# Learned estimates of DFT results (not calculations)

Sr2AlAu4Ge3 [R-3m] by ML-r²SCAN -> reflectance at 633 nm 54.8 %
tetragonal InAgYZr [I4/m, #87] by ML-r²SCAN -> reflectance at 633 nm 50.4 %
orthorhombic Al₇Ag₅La [Imm2, #44] by ML-r²SCAN -> reflectance at 633 nm 63.6 %
trigonal Sn₃Fe₄Ga₄Nb [P-3m1, #164] by ML-r²SCAN -> reflectance at 633 nm 54.6 %
orthorhombic RhHf₆Ta₅ [Cmmm, #65] by ML-r²SCAN -> reflectance at 633 nm 60.5 %
cubic Mo₃Sb [Pm-3n, #223] by ML-r²SCAN -> reflectance at 633 nm 60.2 %
rhombohedral Au₂WRh₃Ga₇ [R-3m, #166] by ML-r²SCAN -> reflectance at 633 nm 55.5 %
tetragonal HfAlMn₆ [P4/mmm, #123] by ML-r²SCAN -> reflectance at 633 nm 54.4 %